Cd5O10Ta2 (space group Cmc2_1); ML-HSE06 hybrid DFT; electronic contribution to the dielectric constant 4.42
Ca2Ge(011)/Si(110) interface; ML-r²SCAN+rVV10 (remark: this method failed a lab check); work of separation 1.91 J/m²
Pm-3m AuZn(110) on Pnnm InS(010), fit 4; ML-r²SCAN+rVV10 with HSE06 band edges (remark: this method failed a lab check); barrier height ΦBn 0.96 eV
CdSe (space group Pnma), I on Se's site; ML-HSE06 hybrid DFT (remark: further charges may be stable); donor level (+/0) above Ev 1.35 eV
Bi2GaO9TiV (space group Cm); ML-r²SCAN+rVV10; hole effective mass 1.91 m₀
BaCuPtZn(11-20) surface (space group R3m); ML-r2SCAN meta-GGA; electron work function 3.07 eV
Al4Cu2Rh3(107) surface (space group I4/mmm); ML-r2SCAN meta-GGA; surface energy per unit area 1.86 J/m²
Li2NRuSn (space group P31m); ML-r2SCAN meta-GGA; incompressibility 96 GPa
S2Si (space group P-3m1), substitutional vanadium impurity at the S site; an ML model of the study of a defect (r²SCAN+rVV10, against HSE06's band edges, with one trapped carrier's self-interaction removed) (remark: further charges may be stable); defect formation enthalpy at mid-gap EF under the growth conditions most favourable to the defect 2.24 eV
monolayer WSSe (S side down) supported on PdBi2; ML-r²SCAN+rVV10; work of separation without relaxation 0.35 J/m²
hexagonal MoTe2(0001)/SrMoO4(112) interface; ML-r²SCAN+rVV10 (remark: this method failed a lab check); work of separation 0.34 J/m²
Br3CaIRb2 (space group Immm); ML-HSE06 hybrid DFT; estimated E_gap 5.11 eV